Machine-learning estimates, not calculations

1. cubic Co₂MnSi(111) on monoclinic In₂Ge₂O₇(110): ML-predicted r2SCAN+rVV10 (remark: this method failed a lab check: work of separation) separation work 2.21 J m⁻²
2. P6/mmm YSi2(10-11) on P-6m2 WN(10-10): ML-predicted r2SCAN+rVV10 separation work 1.38 J m⁻²
3. hexagonal Re(0001) on cubic ScNi₂(100): ML-predicted r2SCAN+rVV10 separation work 4.37 J m⁻²
4. cubic Ca(110) on cubic HfN(100): ML-predicted r2SCAN+rVV10 separation work 1.09 J m⁻²
5. cubic VFeSb(110) on tetragonal Sr₃Ti₂O₇(001): ML-predicted r2SCAN+rVV10 separation work 1.46 J m⁻²
6. hexagonal MnTe(0001) on cubic SrS(100): ML-predicted r2SCAN+rVV10 separation work 0.31 J m⁻²
7. TiN(001)/FeB-type TiB(101): ML-predicted r2SCAN+rVV10 (remark: this method has passed no lab check, and failed one on pairs that react) ideal work of separation (W_sep) 2.57 J m⁻²
8. NiAl(110) on Ti-ended Ti3SiC2(0001) (312 MAX structure): ML-predicted r2SCAN+rVV10 (remark: this method has passed no lab check, and failed one on pairs that react) ideal work of separation (W_sep) 4.09 J m⁻²
9. Na(110)/scheelite-type BaWO₄(101): ML-predicted r2SCAN+rVV10 (remark: this method failed a lab check: a work of adhesion's change between two substrates) ideal work of separation (W_sep) 0.52 J m⁻²
10. rhombohedral Mo₃Te₄(101̄1) on cubic LaNi₂(110): ML-predicted r2SCAN+rVV10 separation work 1.94 J m⁻²
11. orthorhombic FeAl₃Si₂(001) on hexagonal NbSe₂(0001): ML-predicted r2SCAN+rVV10 separation work 1.48 J m⁻²
12. tetragonal Gd₂BiO₂(001) on cubic HoS(100): ML-predicted r2SCAN+rVV10 separation work 2.02 J m⁻²